Neural-network predictions (not simulated directly):

formula	space group	method	imaginary part of the interband dielectric function at 3 eV
tetragonal MgNPtSr2	P4/mmm	ML-r2SCAN meta-GGA	9
tetragonal Hf2NbZr	P4/mmm	ML-r2SCAN meta-GGA	14
RuGaSn2	P4/mmm	ML-r2SCAN meta-GGA	20
Hf2GaCr	P21/m	ML-r2SCAN meta-GGA	15
CuAu2AlTe4	I-4	ML-r²SCAN+rVV10	2.9
SrMg3Ag2	P6/mmm	ML-r2SCAN meta-GGA	3.9
hexagonal GaPd10SiSn3	P-62m	ML-r2SCAN meta-GGA	10
tetragonal Al4CuNi3Sn4Y2	P4/mmm	ML-r2SCAN meta-GGA	18
TiV5B6	Immm	ML-r2SCAN meta-GGA	17
tetragonal AuGa2GeSr	P4mm	ML-r2SCAN meta-GGA	16
rhombohedral BrMnO2	R-3m	ML-r²SCAN+U	2.3
Ag4AuPd8	Pmm2	ML-r2SCAN meta-GGA	10
hexagonal In3SSc5	P63/mcm	ML-r2SCAN meta-GGA	9
YCaRu	P21/c	ML-r2SCAN meta-GGA	12
La2Ga2Pt2O	I4/mmm	ML-r2SCAN meta-GGA	9
Ti8Rh3Ag	P4/mmm	ML-r2SCAN meta-GGA	15
rhombohedral Hf13Ir3	R-3c	ML-r2SCAN meta-GGA	15
rhombohedral As4FeInLa2Ni5	R3m	ML-r2SCAN meta-GGA	11
orthorhombic GeMo7	Pmmm	ML-r2SCAN meta-GGA	26
orthorhombic ErLaSn4	Cmcm	ML-r2SCAN meta-GGA	16
KIrCuGe2	I-4m2	ML-r2SCAN meta-GGA	8
monoclinic Al4AuZn	P2/c	ML-r2SCAN meta-GGA	21
Pt2Ga3	P-3m1	ML-r2SCAN meta-GGA	15
hexagonal In3LaMg2	P63/mmc	ML-r2SCAN meta-GGA	12